Properties predicted by machine learning for possibly hypothetical materials:

ML-r²SCAN+U and HSE06 run on FeCrSbO6 (No. 102) finished: highest longitudinal piezoelectric constant e = 0.34 C m⁻²
ML-DFT-r2SCAN run on Zn2SeS (Cm) finished: highest longitudinal piezoelectric constant e = 0.07 C m⁻²
ML-DFT-r2SCAN run on GaAl2(AsO4)3 (No. 34) finished: highest longitudinal piezoelectric constant e = 0.16 C m⁻²
ML-DFT-r2SCAN run on LiSrPO4 (lithium strontium orthophosphate) (No. 169) finished: highest longitudinal piezoelectric constant e = 0.14 C m⁻²
ML-DFT-r2SCAN run on LaTbS2F2 (No. 43) finished: highest longitudinal piezoelectric constant e = 0.40 C m⁻²
ML-r²SCAN+rVV10 and r²SCAN run on HgBe2Te3 (No. 9) finished: highest longitudinal piezoelectric constant e = 0.13 C m⁻²
ML-DFT-r2SCAN run on Ba2Ge5N8 (No. 31) finished: highest longitudinal piezoelectric constant e = 0.19 C m⁻²
ML-r²SCAN+rVV10 and r²SCAN run on SnSbBS4 (No. 4) finished: highest longitudinal piezoelectric constant e = 0.40 C m⁻²
ML-r²SCAN+rVV10 and r²SCAN run on AgBe2AlS4 (No. 7) finished: highest longitudinal piezoelectric constant e = 0.20 C m⁻²
ML-r²SCAN+rVV10 and r²SCAN run on SnGeN2 (Pmc21) finished: highest longitudinal piezoelectric constant e = 0.93 C m⁻²
ML-r²SCAN and HSE06 run on AgCa3(GeO3)4 (No. 5) finished: highest longitudinal piezoelectric constant e = 0.39 C m⁻²
ML-DFT-r2SCAN run on Y2Ag2TeS3 (Cm) finished: highest longitudinal piezoelectric constant e = 0.23 C m⁻²
ML-DFT-r2SCAN run on N4O4S3 (No. 38) finished: highest longitudinal piezoelectric constant e = 0.09 C m⁻²
ML-PBEsol+U run on NiCoNbO6 (No. 102) finished: highest longitudinal piezoelectric constant e = 0.59 C m⁻²
ML-DFT-r2SCAN run on Ti3Rh4Bi2Sb2 (I-42m) finished: highest longitudinal piezoelectric constant e = 0.85 C m⁻²
ML-r²SCAN+rVV10 and r²SCAN run on K3Nb2Tl3Te8 (No. 150) finished: highest longitudinal piezoelectric constant e = 0.16 C m⁻²